Machine-learning estimates, not calculations

Q: What does surrogate HSE06 give for the Nb-on-Hf substitution and C on the Hf sublattice on neighbouring sites in monoclinic HfO2 [P21/c]?
A: The binding energy, neutral complex from neutral partners is 0.4 eV.

Task: estimate the ML-predicted r2SCAN result for Co_Si–V_Si pair with charge -2 in SiC [P63mc] (4H).
Answer: diffusion barrier 3.12 eV